Surrogate-model predictions (not simulated directly).

Q: What does ML-r²SCAN+rVV10 give for melt-quenched amorphous niobium-arsenic-tellurium-sulfur (17 at.% Nb, 6 at.% As, 48 at.% Te and 29 at.% S) (remark: a learned potential made the glass)?
A: The modulus of elasticity is 23 GPa.

Task: estimate the ML-r²SCAN+rVV10 with HSE06 band edges result for the AlInN2(110) [wurtzite (10-10)]/hexagonal CdSe(10-10) heterojunction, fit 2.
Answer: valence band discontinuity ΔE_v (positive if higher in AlInN2) -0.6 eV